Rough figures, taken from calculations and perturbed at random

Crystal	Space group	System	Method	Remark	Result
hexagonal lanthana	-	As interstitial migration, -1 charge state	approximate r²SCAN	The lowest form's or the saddle's largest moves, in the smaller cell and then in HSE06, add up to over 0.8 Å, so HSE06's value is less sure	migration barrier (within the (0 0 1) plane) 0.67 eV
bixbyite In2O3	Ia-3	Ti on In's site next to Zn on In's site	approximate HSE	the host may rearrange around Ti_In–Zn_In(+2); the host may rearrange around Zn_In(+1)	binding energy (positive if they attract) (Ti_In(+1) + Zn_In(+1) → Ti_In–Zn_In(+2)) -0.24 eV
zinc selenide	-	Co interstitial migration, +1 charge state, unpaired electrons: 2	approximate r²SCAN	-	migration barrier (in all three dimensions) 0.75 eV
4H-silicon carbide	-	silicon–carbon divacancy	approximate HSE	-	transition level below conduction band (-2/-3) -0.09 eV
cubic Y2O3	Ia-3	vacancy of O next to a vacancy of Y	approximate HSE	at or just beyond a band edge in HSE06	transition level below conduction band (-3/-4) -0.72 eV
HfO2	P21/c	Br migration by the interstitial mechanism, monoclinic, charge +1	approximate HSE	-	migration barrier (within the (1 0 0) plane) 1.54 eV
rhombohedral perovskite LAO	-	pair made of a La vacancy and Mg replacing Al	approximate HSE	the host may rearrange around Mg_Al–v_La(+1); a lower state of Mg_Al–v_La(+1) may be missing; the host may rearrange around Mg_Al–v_La(0)	transition level above valence band (+1/0) 0.45 eV
aluminum nitride	-	pair made of a H interstitial and Mg replacing Al	approximate HSE	-	binding energy (positive if they attract) (Fermi level at mid-gap) 1.31 eV
ordered Hf₀.₅Zr₀.₅O₂	Pc	pair made of La replacing Hf and F replacing O, ordered alloy phase	approximate HSE	-	transition level above valence band (+1/0) 0.71 eV
monoclinic zirconium dioxide	-	pair made of Y replacing Zr and Mg replacing Zr	approximate HSE	-	binding energy (positive if they attract) (between neutral defects) 0.92 eV
α-quartz silica	-	vanadium interstitial migration, +2 charge state, unpaired electrons: 3	approximate r²SCAN	-	migration barrier (along [0 0 1]) 0.39 eV
diamond cubic Si	Fd-3m	Au on Si's site next to interstitial F	approximate HSE	-	transition level above valence band (+2/+1) 0.15 eV
IGZO	P2/m	pair made of Sn replacing Ga and Li replacing Zn, ordered alloy phase	approximate HSE	-	binding energy (positive if they attract) (between neutral defects) 2.64 eV
Si2N2O	Cmc21	O on N's site next to O on N's site	approximate HSE	-	binding energy (positive if they attract) (O_N(-1) + O_N(-1) → O_N–O_N(-2)) 0.72 eV
gallium nitride	-	pair made of Ca replacing Ga and Be replacing Ga	approximate HSE	the host may rearrange around Be_Ga–Ca_Ga(+1)	transition level below conduction band (+1/0) 2.99 eV
GaSb	F-43m	Si migration by the vacancy mechanism, zinc-blende, on Ga's site, paired with a vacancy of Ga, charge -2	approximate r²SCAN	-	migration barrier (in all three dimensions) 1.55 eV
gallium arsenide	-	pair made of Si replacing As and Be replacing Ga	approximate HSE	-	binding energy (positive if they attract) (Be_Ga(-1) + Si_As(-1) + 2 h⁺ → Be_Ga–Si_As(0)) -0.1 eV
diamond (carbon)	-	pair made of substitutional O and substitutional O	approximate HSE	-	binding energy (positive if they attract) (Fermi level at the valence band's top) 3.96 eV
corundum (aluminum oxide)	-	pair made of Zn replacing Al and C replacing O	approximate HSE	C_O–Zn_Al(+3) has rearranged away from the named sites; C_O(+4) may not be converged	binding energy (positive if they attract) (C_O(+4) + Zn_Al(-1) → C_O–Zn_Al(+3)) 3.31 eV
rutile tin dioxide	-	pair made of In replacing Sn and Al replacing Sn	approximate HSE	-	binding energy (positive if they attract) (Fermi level at mid-gap) -0.25 eV
zinc-blende InP	F-43m	O on P's site next to S on P's site	approximate HSE	the host may rearrange around O_P–S_P(0)	binding energy (positive if they attract) (O_P(0) + S_P(+1) + e⁻ → O_P–S_P(0)) 0.62 eV
CaF2	Fm-3m	Pt migration by the interstitial mechanism, fluorite-type, charge 0	approximate r²SCAN	-	migration barrier (in all three dimensions) 0.67 eV
germanium	-	P interstitial migration, +1 charge state	approximate r²SCAN	-	migration barrier (in all three dimensions) 0.03 eV
wurtzite beryllium oxide	P6₃mc	pair made of a Be vacancy and B replacing Be	approximate HSE	-	transition level below conduction band (+2/+1) 8.83 eV
gallium phosphide	-	pair made of a P vacancy and O replacing P	approximate HSE	O_P–v_P(-1) can rearrange into a lower defect; the host may rearrange around O_P–v_P(-1); O_P–v_P can rearrange into a lower defect; v_P can rearrange into a lower defect	binding energy (positive if they attract) (O_P(0) + v_P(-1) → O_P–v_P(-1)) 0.97 eV
CuAu-I ordered InGaAs2	P-4m2	Si on In's site next to Sn on In's site, an ordered alloy	approximate HSE	-	binding energy (positive if they attract) (between neutral defects) -0.8 eV
zinc oxide	-	zinc divacancy	approximate HSE	v_Zn–v_Zn(-4) may not be converged	transition level above valence band (-3/-4) 2.61 eV
zircon-type ZrSiO₄	-	Ar interstitial migration, neutral	approximate HSE	In r2SCAN a form with the displaced host atom further from the guest, or the host further rearranged, lies up to 0.2 eV below the lowest compact form	migration barrier (along [0 0 1]) 0.38 eV
β-Ga2O3	C2/m	Cl on O's site next to In on Ga's site	approximate HSE	-	binding energy (positive if they attract) (between neutral defects) 0.05 eV
BN	F-43m	O on N's site next to S on N's site	approximate HSE	-	binding energy (positive if they attract) (between neutral defects) 1.92 eV